Machine-learning estimates, not calculations

{"formula": "orthorhombic Cu₂SnTe₃(010) deposited on fluorite-type nickel disilicide (110)", "xc": "estimated r2SCAN+rVV10", "work of separation [J/m²]": 0.86}
{"formula": "fcc copper(111) deposited on trigonal CaMg₂As₂(0001)", "xc": "estimated r2SCAN+rVV10", "remark": "this method failed a lab check: work of separation", "work of separation [J/m²]": 1.37}
{"formula": "hexagonal zinc(0001) deposited on tetragonal strontium molybdate (001)", "xc": "estimated r2SCAN+rVV10", "remark": "this method failed a lab check: work of separation", "work of separation [J/m²]": 0.45}
{"formula": "Fd-3m YRh2(111) on I41md NbAs(001)", "xc": "estimated r2SCAN+rVV10", "work of separation [J/m²]": 3.4}
{"formula": "Cmcm YGe3(001) on Pnma Nb2C(011)", "xc": "estimated r2SCAN+rVV10", "work of separation [J/m²]": 2.66}
{"formula": "cubic iridium(100) deposited on ilmenite-type calcium stannate (011̄2)", "xc": "estimated r2SCAN+rVV10", "remark": "this method failed a lab check: work of separation", "work of separation [J/m²]": 1.85}
{"formula": "tetragonal niobium arsenide (101) deposited on trigonal MgBe₂N₂(0001)", "xc": "estimated r2SCAN+rVV10", "remark": "this method failed a lab check: work of separation", "work of separation [J/m²]": 0.55}
{"formula": "P63/mmc Nb4AlC3(0001) on P4/nmm Bi2OS2(001)", "xc": "estimated r2SCAN+rVV10", "remark": "this method failed a lab check: work of separation", "work of separation [J/m²]": 2.8}
{"formula": "orthorhombic V₂B₃(111) deposited on monoclinic zirconium tritelluride (001)", "xc": "estimated r2SCAN+rVV10", "work of separation [J/m²]": 1}
{"formula": "Fm-3m Cs2TeCl6(110) on Cmc21 BaMgF4(010)", "xc": "estimated r2SCAN+rVV10", "work of separation [J/m²]": 0.17}
{"formula": "cubic potassium hexachloroplatinate (110) deposited on rhombohedral Ba₃As₂O₈(011̄2)", "xc": "estimated r2SCAN+rVV10", "work of separation [J/m²]": 0.27}
{"formula": "Cmc21 Ca3Ti2O7(110) on Pna21 CdP2(100)", "xc": "estimated r2SCAN+rVV10", "work of separation [J/m²]": 0.83}
{"formula": "P63mc BeO(0001)A on Pn-3m SiC2N4(111)", "xc": "estimated r2SCAN+rVV10", "work of separation [J/m²]": 1.19}
{"formula": "zircon-type terbium phosphate (110) deposited on cubic strontium telluride (100)", "xc": "estimated r2SCAN+rVV10", "work of separation [J/m²]": 0.49}
{"formula": "P63mc ZnO(11-20) on Pnma BeAl2O4(101)", "xc": "estimated r2SCAN+rVV10", "work of separation [J/m²]": 1.68}
{"formula": "monoclinic niobium pentoxide (100) deposited on trigonal SrZn₂As₂(0001)", "xc": "estimated r2SCAN+rVV10", "work of separation [J/m²]": 0.65}